Rough figures, taken from calculations and perturbed at random

monoclinic hafnium dioxide [#14], defect pair of Mg substituting for Hf and interstitial H (Mg_Hf–H_i) by approximate hybrid DFT (HSE06) → pair binding energy (n-type limit, E_F = E_c, > 0 is attractive) -0.33 eV